Surrogate-model predictions

TbTe(100) [Fm-3m] covered by HfH2(112) [I4/mmm] by ML-r²SCAN+rVV10 => ideal work of separation (W_sep) 1.3 J/m²
CuGaSe2(110) [I-42d] covered by W(110) [Im-3m] by ML-r²SCAN+rVV10 (remark: this method failed a lab check: work of separation) => ideal work of separation (W_sep) 2.49 J/m²
Ag(111) [Fm-3m] covered by Ni3Sn4(001) [C2/m] by ML-r²SCAN+rVV10 => ideal work of separation (W_sep) 1.82 J/m²
AlInN2(010) [Pmc21] [wurtzite (10-10)] covered by SrPd2(111) [Fd-3m] by ML-r²SCAN+rVV10 (remark: this method failed a lab check: work of separation) => ideal work of separation (W_sep) 2.05 J/m²
F-43m AlSb(110) on Pnma ThSe2(101) by ML-r²SCAN+rVV10 => ideal work of separation (W_sep) 0.72 J/m²
InGaO3(10-12) [P63/mmc] covered by AuSn4(110) [Ccce] by ML-r²SCAN+rVV10 (remark: this method failed a lab check: work of separation) => ideal work of separation (W_sep) 1.16 J/m²
Lu2Ti2O7(110) [Fd-3m] covered by PtS(101) [P42/mmc] by ML-r²SCAN+rVV10 => ideal work of separation (W_sep) 0.65 J/m²
Pm-3m RuAl(100) on I4/mmm TaNi2(001) by ML-r²SCAN+rVV10 => ideal work of separation (W_sep) 5.07 J/m²
BaPd(010) [Cmcm] covered by Nb3Al2C(100) [P4132] by ML-r²SCAN+rVV10 => ideal work of separation (W_sep) 1.75 J/m²
interface between Re(0001) and C-terminated Ti3AlC(001) (antiperovskite structure) by ML-r²SCAN+rVV10 (remark: this method has passed no lab check, and failed one on pairs that react) => separation work 4.52 J/m²
In(101) on SrF2(111) (fluorite structure) by ML-r²SCAN+rVV10 (remark: this method failed a lab check: a work of adhesion's change between two substrates) => separation work 0.27 J/m²
C2/m Nb6C5(021) on P-3m1 Mg3Sb2(10-11) by ML-r²SCAN+rVV10 (remark: this method failed a lab check: work of separation) => ideal work of separation (W_sep) 1.81 J/m²
CuI(10-10) [P63mc] covered by Ta3AlC2(0001) [P63/mmc] by ML-r²SCAN+rVV10 (remark: this method failed a lab check: work of separation) => ideal work of separation (W_sep) 1.54 J/m²
ZrNi3(10-10) [P63/mmc] covered by MoC(11-20) [P-6m2] by ML-r²SCAN+rVV10 => ideal work of separation (W_sep) 4.47 J/m²
PtSn2(111) [Fm-3m] covered by Th(111) [Fm-3m] by ML-r²SCAN+rVV10 => ideal work of separation (W_sep) 2.23 J/m²
CuGaO2(01-12) [R-3m] covered by Ni2Si(001) [Pnma] by ML-r²SCAN+rVV10 (remark: this method failed a lab check: work of separation) => ideal work of separation (W_sep) 1.45 J/m²